Formula & Space group & Case & Method & Remark & (+/0) defect level above the top of the valence band [eV] \\
\hline
AlSiP$_{3}$ & Pnma, No. 62 & substitutional O on the P site & ML-HSE06 & further charges may be stable & 0.78 \\
Zn$_{2}$CdHg$_{3}$Se$_{6}$ & R$\bar{3}$, No. 148 & substitutional La on the Hg site & ML-HSE06 & further charges may be stable & 0.77 \\
Sr$_{3}$Al$_{3}$Sn$_{2}$SbO$_{14}$ & P321, No. 150 & substitutional S on the O site & ML-HSE06 & further charges may be stable & 1.50 \\
Ag$_{2}$ZnSnTe$_{4}$ & I$\bar{4}$, No. 82 & substitutional P on the Sn site & ML-r²SCAN+rVV10 with HSE06 band edges & further charges may be stable & 0.57 \\
CsNa2P11 & C2/m & P vacancy & ML-DD-RSH-CAM & further charges may be stable & 1.19 \\
silicon(IV) sulfide & Ibam, No. 72 & substitutional P on the Si site & ML-r²SCAN+rVV10 with HSE06 band edges & further charges may be stable & 2.04 \\
Sr2MgAs2 & F-43m & P on As's site & ML-r²SCAN+rVV10 with HSE06 band edges & further charges may be stable & 0.01 \\
ordered Sr$_{0.8}$Ca$_{0.2}$O & I4/m, No. 87 & substitutional F on the O site & ML-HSE06 & further charges may be stable & 4.92 \\
Ba$_{4}$SbAsO & I4mm, No. 107 & substitutional N on the As site & ML-r²SCAN+rVV10 with HSE06 band edges & further charges may be stable & 0.31 \\
Ag7TaS6 & Pc & W on Ta's site & ML-r²SCAN with HSE06 band edges & further charges may be stable & 1.28 \\
ZnSiAg$_{8}$S$_{3}$O$_{4}$ & Pc, No. 7 & Si vacancy defect & ML-HSE06 & further charges may be stable & 0.67 \\
stannite-type Ag$_{2}$ZnGeSe$_{4}$ & - & Ge antisite on the Zn site & ML-HSE06 & further charges may be stable & 0.40 \\